Machine-learning estimates, not calculations

We ran estimated r2SCAN+rVV10 on WSi2 (001) [I4/mmm] with a Rh (100) [Fm-3m] overlayer and found that its work of separation is 5.53 J/m².
When Fe3C (010) [Pnma] with a Pt (111) [Fm-3m] overlayer is calculated with estimated r2SCAN+rVV10, the work of separation is 5.36 J/m².